Machine-learning estimates, not calculations

{"formula": "hexagonal Nd(0001) with a cubic CoSi(111) overlayer", "xc": "ML-r2SCAN+rVV10", "work of separation [J/m²]": 3.83}
{"formula": "tetragonal SrWO₄(101) with a tetragonal CoSn₂(100) overlayer", "xc": "ML-r2SCAN+rVV10", "remark": "this method failed a lab check: work of separation", "work of separation [J/m²]": 0.46}
{"formula": "Cu3Au-type PaIr₃(110) with a fcc Pt(110) overlayer", "xc": "ML-r2SCAN+rVV10", "work of separation [J/m²]": 5.74}
{"formula": "Pb(111) bonded to fluorite-type CeO₂(111)", "xc": "ML-r2SCAN+rVV10", "remark": "this method failed a lab check: a work of adhesion's change between two substrates", "work of separation [J/m²]": 0.69}
{"formula": "Na(110) on NaCl(110) (rock salt structure)", "xc": "ML-r2SCAN+rVV10", "remark": "this method failed a lab check: a work of adhesion's change between two substrates", "work of separation [J/m²]": 0.33}
{"formula": "Pnma Ru4Si3(001) on P4/mmm MnPt(001)", "xc": "ML-r2SCAN+rVV10", "work of separation [J/m²]": 3.86}
{"formula": "Be(0001) bonded to delafossite-type PdCoO₂(011̄2)", "xc": "ML-r2SCAN+rVV10", "remark": "this method has passed no lab check, and failed one on pairs that react", "work of separation [J/m²]": 2.85}
{"formula": "CrB-type NiB(111) with an antifluorite Ir₂P(110) overlayer", "xc": "ML-r2SCAN+rVV10", "work of separation [J/m²]": 3.32}
{"formula": "hexagonal Hf₃Al₃C₅(0001) with a bcc Na(110) overlayer", "xc": "ML-r2SCAN+rVV10", "work of separation [J/m²]": 1.03}
{"formula": "cubic ZrIr₃(100) with a tetragonal CoPt(001) overlayer", "xc": "ML-r2SCAN+rVV10", "work of separation [J/m²]": 4.97}
{"formula": "cubic Li₂AgSb(110) with a cubic RbCl(110) overlayer", "xc": "ML-r2SCAN+rVV10", "work of separation [J/m²]": 0.58}
{"formula": "AuCu3-type TmIn₃(100) with a tetragonal Ir₃Si(001) overlayer", "xc": "ML-r2SCAN+rVV10", "work of separation [J/m²]": 3.83}
{"formula": "hexagonal MnTe(0001) with a bcc Nb(110) overlayer", "xc": "ML-r2SCAN+rVV10", "remark": "this method failed a lab check: work of separation", "work of separation [J/m²]": 1.87}
{"formula": "tetragonal W₅Si₃(100) with a D022 NbGa₃(101) overlayer", "xc": "ML-r2SCAN+rVV10", "work of separation [J/m²]": 2.8}
{"formula": "RuAl(110) bonded to Mo-terminated A15-type Mo₃Si(110)", "xc": "ML-r2SCAN+rVV10", "remark": "this method has passed no lab check, and failed one on pairs that react", "work of separation [J/m²]": 4.39}
{"formula": "orthorhombic Pd₃Te₂(021) with a hexagonal La(0001) overlayer", "xc": "ML-r2SCAN+rVV10", "work of separation [J/m²]": 3.03}